Values estimated by a neural network for possibly hypothetical materials (not simulated directly).

At the ML-r²SCAN level, the (5 1 0) surface of Al3Fe7 (space group C2/m, #12) shows a r²SCAN ΔE_ads(H) of -0.86 eV.
At the ML-r2SCAN+rVV10 with HSE06 band edges level, a KHgF3(100) [Pm-3m]/Al2O3(100) [C2/m] heterostructure shows a band offset VBM(KHgF3) − VBM(Al2O3) of 0.32 eV.